| Compound | Functional | Remark | n-SBH [eV] |
|---|---|---|---|
| Ge(110)/NbB interface | ML-r²SCAN with HSE06 band edges | this method failed a lab check | 0.51 |
| Si(110)/Hf3Ge2 interface | ML-r²SCAN with HSE06 band edges | this method failed a lab check | 0.35 |
| 6H-SiC(0001)/V3Pd interface | ML-r²SCAN with HSE06 band edges | this method failed a lab check | 0.73 |
| GaP(001)/Ni3Si interface | ML-r²SCAN with HSE06 band edges | this method failed a lab check | 1.22 |
| GaN(0001)/YIn interface | ML-r²SCAN with HSE06 band edges | this method failed a lab check | 0.97 |
| β-Ga2O3(100)/MgRh interface | ML-r²SCAN with HSE06 band edges | this method failed a lab check | 0.15 |
| TiH2 on β-Ga2O3(001) | ML-r²SCAN with HSE06 band edges | this method failed a lab check | 0.06 |
| H-terminated diamond(001)/TiSb2 interface | ML-r²SCAN with HSE06 band edges | this method failed a lab check | 4.89 |
| Si(111)/NbN interface | ML-r²SCAN with HSE06 band edges | this method failed a lab check | 0.52 |
| Ge(111)/PtGe interface | ML-r²SCAN with HSE06 band edges | this method failed a lab check | 0.72 |
| GaAs(001)/TiCu2Al interface | ML-r²SCAN with HSE06 band edges | this method failed a lab check | 0.42 |
| In2AsP(001)/CoSn2 interface | ML-r²SCAN with HSE06 band edges | this method failed a lab check | 0.00 |
| PtIn2 on 6H-SiC(0001) | ML-r²SCAN with HSE06 band edges | this method failed a lab check | 1.30 |
| GaSb(110)/TiPt8 interface | ML-r²SCAN with HSE06 band edges | this method failed a lab check | 0.41 |
| α-Ga2O3(0001)/Zr3Ga2 interface | ML-r²SCAN with HSE06 band edges | this method failed a lab check | 0.08 |
| Cd2SeTe(110)/ErZn12 interface | ML-r²SCAN with HSE06 band edges | this method failed a lab check; 4f levels left out | -0.13 |
| AlGaN2(000-1)/ScGa interface | ML-r²SCAN with HSE06 band edges | this method failed a lab check | 1.68 |
| SiGe(001)/La3Te4 interface | ML-r²SCAN with HSE06 band edges | this method failed a lab check | 0.39 |
| InGaAs2(001)/PdSn4 interface | ML-r²SCAN with HSE06 band edges | this method failed a lab check | -0.02 |
| Re on c-BN(001) | ML-r²SCAN with HSE06 band edges | this method failed a lab check | 3.34 |
| β-Ga2O3(001)/HfGe interface | ML-r²SCAN with HSE06 band edges | this method failed a lab check | -0.05 |
| c-BN(001)/Co interface | ML-r²SCAN with HSE06 band edges | this method failed a lab check | 3.47 |
| InAlAs2(110)/MgRh interface | ML-r²SCAN with HSE06 band edges | this method failed a lab check | 0.56 |
| BAs(110)/Ti2Ga3 interface | ML-r²SCAN with HSE06 band edges | this method failed a lab check | 1.37 |
| Si(001)/Ti2In5 interface, with interfacial Ti | ML-r²SCAN with HSE06 band edges | this method failed a lab check | 0.37 |
| ErH2 on SiGe(001) | ML-r²SCAN with HSE06 band edges | this method failed a lab check; 4f levels left out | 0.33 |
| Ge(111)/CaAu5 interface | ML-r²SCAN with HSE06 band edges | this method failed a lab check | 0.55 |
| AlGaSb2(110)/Nb2Se interface | ML-r²SCAN with HSE06 band edges | this method failed a lab check | 0.55 |
| β-Ga2O3(010)/PdSn4 interface | ML-r²SCAN with HSE06 band edges | this method failed a lab check | 0.85 |
| NiGe on Ga2AsP(001) | ML-r²SCAN with HSE06 band edges | this method failed a lab check | 1.11 |
| H-terminated diamond(111)/NbH2 interface | ML-r²SCAN with HSE06 band edges | this method failed a lab check | 4.83 |
| NiP on diamond(111) | ML-r²SCAN with HSE06 band edges | this method failed a lab check | 4.34 |